Estimates, from a fitted model

For each compound: ML-estimated volume per atom [Å³/atom]; ML-estimated hardness [GPa]; ML-estimated temperature of fusion [kelvin]; ML-estimated formation enthalpy [eV/atom]
Ga6P = 20.3, 3.6, 544, -0.13
Yb2Be2GeO7 = 10.62, 12, 2100, -3.1
Yb2Ga2Pb = 24.0, 2.4, 1192, -0.58
LiH4C4O5Br = 11.37, 1.7, 479, -0.9
NaVNiO4 = 11.89, 5.7, 1467, -2.1
Mn3SiC = 10.89, 10, 1549, -0.25
C0.5963K0.0737S2 = 21.5, 1.2, 485, 0.03
La0.5Ce0.5GeI [P-3m1] = 30.7, 2.1, 1344, -1.3
Co3P2H14C4N10O10 = 9.49, 2.5, 623, -0.8
GeS0.95Se0.05 = 20.9, 1.4, 886, -0.35
Hf0.09Ti0.91PbO3 = 12.97, 5.0, 1397, -2.5
MgCo6Si4 = 11.77, 12, 1667, -0.47
CsAlCu4P4O16 = 12.71, 7.3, 1310, -2.2
ScFe = 16.26, 3.0, 1512, -0.16
MgH18C10Br12O6 = 15.83, 1.1, 401, -0.49
BIN9 = 17.07, 1.4, 421, 0.44